| crystal | space group | method | lightness in the CIE L*a*b* color space |
|---|---|---|---|
| ThPd₂ | Pnma | ML-r²SCAN | 73.8 |
| NIrPdW | P2/c | ML-r²SCAN | 80.1 |
| Y₅RhPd₄ | P4/mmm | ML-r²SCAN | 74.8 |
| BaSrLa₃Ga₃Pd₄ | P-62m | ML-r²SCAN | 76.3 |
| Mn16Ag14Se25 | P-3 | ML-r²SCAN | 62.5 |
| ZrTi₄N₃ | P6₃/mmc | ML-r²SCAN | 79.9 |
| Ba₂SrCa₃ | P-1 | ML-r²SCAN | 84.0 |
| YAu₂ | Fd-3m | ML-r²SCAN | 76.9 |
| LaPdAl | P-62m | ML-r²SCAN | 78.4 |
| ScMg₄Pt₅ | P4/mmm | ML-r²SCAN | 84.5 |
| VRh₆Ge | P4/mmm | ML-r²SCAN | 88.0 |
| BaLa₄TeHRh | Pmmm | ML-r²SCAN | 69.8 |
| Pd₂AuHf₈ | C2/m | ML-r²SCAN | 79.6 |
| TiTaGaO | P-6m2 | ML-r²SCAN | 78.6 |
| Ga₄IrPd₃ | P4/mmm | ML-r²SCAN | 75.6 |
| Sc₃In₂Au | P4/mmm | ML-r²SCAN | 74.8 |
| Ni₆RuGa | Fmmm | ML-r²SCAN | 85.6 |
| Y₄AgGa₃ | P4/mmm | ML-r²SCAN | 80.4 |
| ZrTi₂ | Cmcm | ML-r²SCAN+rVV10 | 82.7 |
| Ti₃NiGa₂N | P-1 | ML-r²SCAN | 76.1 |
| Ga₇B₃Ru₃C | Cm | ML-r²SCAN | 74.6 |
| SrLa₅P₆ | C2/m | ML-r²SCAN+rVV10 | 59.3 |
| Mo₂Al₆Pt | C2/m | ML-r²SCAN | 74.8 |
| ZrZn₃Ag₅B₃Ir₉ | P3m1 | ML-r²SCAN | 77.9 |